Within ML-r²SCAN+U, Ba4RuHfO8 [Cmmm] (remark: without LO-TO splitting) is found to have a highest-frequency Γ mode without LO–TO splitting of 736 cm⁻¹. MgTi2VO6 [P21/c] was studied in ML-r²SCAN+U (remark: without LO-TO splitting), where its highest-frequency Γ mode without LO–TO splitting equals 700 cm⁻¹. Within ML-r²SCANh, BaLa2ZnS5 [I4/mcm] (remark: without LO-TO splitting) is found to have a highest-frequency Γ mode without LO–TO splitting of 378 cm⁻¹. Within ML-r²SCAN, SrCaSn2O6 [Pmc21] (remark: without LO-TO splitting) is found to have a highest-frequency Γ mode without LO–TO splitting of 734 cm⁻¹. Li2TaMnSnO5 [P63] was studied in ML-r²SCAN+U (remark: without LO-TO splitting), where its highest-frequency Γ mode without LO–TO splitting equals 768 cm⁻¹. Mg2Cr3VS8 [R-3m] was studied in ML-r²SCAN (remark: without LO-TO splitting), where its highest-frequency Γ mode without LO–TO splitting equals 389 cm⁻¹. Within ML-r²SCAN, Mg2Pt3O8 [C2/m] (remark: without LO-TO splitting) is found to have a highest-frequency Γ mode without LO–TO splitting of 671 cm⁻¹. Rh2AuAs [Fm-3m] was studied in ML-r²SCAN (remark: without LO-TO splitting), where its highest-frequency Γ mode without LO–TO splitting equals 210 cm⁻¹. Within ML-r²SCAN+rVV10, Al2Ge3Se2S4 [P21/m] (remark: without LO-TO splitting) is found to have a highest-frequency Γ mode without LO–TO splitting of 488 cm⁻¹. Within ML-r²SCAN, Mg3Te2O9 [P1] (remark: without LO-TO splitting) is found to have a highest-frequency Γ mode without LO–TO splitting of 794 cm⁻¹. K2Mg3Cl8 [C2/m] was studied in ML-r²SCAN+rVV10 (remark: without LO-TO splitting), where its highest-frequency Γ mode without LO–TO splitting equals 326 cm⁻¹. Within ML-r²SCAN, CsBC3ClF9 [P213] (remark: without LO-TO splitting) is found to have a highest-frequency Γ mode without LO–TO splitting of 1514 cm⁻¹.